Surrogate-model predictions

| Crystal | Space group | Case | Method | Remark | Result |
|---|---|---|---|---|---|
| rutile GeO2 | P42/mnm | vacancy of O next to interstitial Ni | ML-HSE06 | - | binding energy when E_F lies at mid-gap 0.01 eV |
| wurtzite AlN | - | iron on the aluminum site paired with an extra, interstitial oxygen atom | surrogate HSE06 | shallow levels aren't counted | thermodynamic charge transition level (-2/-3) from the valence band 4.63 eV |